According to ML-r2SCAN+rVV10, amorphous magnesium-carbon-hydrogen (28 at.% Mg, 48 at.% C and 24 at.% H, ρ = 2.204 g/cm³) (remark: a learned potential made the glass) has a ΔE_form of 0.05 eV atom⁻¹.
At the ML-DFT (r2SCAN) level, amorphous Co65Ba18Nb17 (remark: a learned potential made the glass) shows a ΔE_form of 0.17 eV atom⁻¹.
According to ML-r2SCAN+rVV10, amorphous Zn61Sn39 oxide (remark: a learned potential made the glass) has a ΔE_form of -1.66 eV atom⁻¹.
According to ML-r2SCAN+rVV10, amorphous Sb8Se47Ge45 (remark: a learned potential made the glass) has a ΔE_form of -0.11 eV atom⁻¹.
According to ML-DFT (r2SCAN), amorphous hafnium-gold-boron-nitrogen (12 at.% Hf, 5 at.% Au, 27 at.% B and 56 at.% N) (remark: a learned potential made the glass) has a ΔE_form of -1.18 eV atom⁻¹.
According to ML-r2SCAN+rVV10, amorphous Ta37H27N20C16 at 2.713 g/cm³ (remark: a learned potential made the glass) has a ΔE_form of -0.33 eV atom⁻¹.
At the ML-r2SCAN+rVV10 level, amorphous Bi40Ba28Zr26Ta6 oxide (remark: a learned potential made the glass) shows a ΔE_form of -2.57 eV atom⁻¹.
According to ML-r2SCAN+rVV10, a-Si-Al-Ca-O (cation ratio Si:Al:Ca = 59:30:11) (remark: a learned potential made the glass) has a ΔE_form of -3.09 eV atom⁻¹.
At the ML-r2SCAN+rVV10 level, amorphous Hf49B34Si17 oxide (remark: a learned potential made the glass) shows a ΔE_form of -3.21 eV atom⁻¹.
According to ML-r2SCAN+rVV10, a-Mg-Ta-O (cation ratio Mg:Ta = 53:47) (remark: a learned potential made the glass) has a ΔE_form of -3.03 eV atom⁻¹.
According to ML-r2SCAN+rVV10, a-Zr33K4.5O51.3N11.3 (remark: a learned potential made the glass) has a ΔE_form of -3.19 eV atom⁻¹.
According to ML-r2SCAN+rVV10, amorphous Zr46Si40Na14 oxynitride with 50% N (remark: a learned potential made the glass) has a ΔE_form of -2.25 eV atom⁻¹.
At the ML-r2SCAN+rVV10 level, amorphous bismuth-antimony-tellurium (8 at.% Bi, 28 at.% Sb and 64 at.% Te) (remark: a learned potential made the glass) shows a ΔE_form of -0.01 eV atom⁻¹.
At the ML-r2SCAN+rVV10 level, a-Si:H (20 at.% H, ρ = 2.253 g/cm³) (remark: a learned potential made the glass) shows a ΔE_form of 0.25 eV atom⁻¹.
According to ML-r2SCAN+rVV10, a-Hf34.8Al4.3O30.4N30.4 (remark: a learned potential made the glass) has a ΔE_form of -2.65 eV atom⁻¹.
According to ML-r2SCAN+rVV10, a-Al18.6Hf11.7Y5.3La4.9O45.2N14.3 (remark: a learned potential made the glass) has a ΔE_form of -3.01 eV atom⁻¹.